| Crystal | Functional | Remark | Mean bond length [Å] |
|---|---|---|---|
| amorphous Zr65W28Si7 oxide | ML-r²SCAN+rVV10 | a learned potential made the glass | 2.033 |
| amorphous In61Ge24Zn15 oxide | ML-r²SCAN+rVV10 | a learned potential made the glass | 2.065 |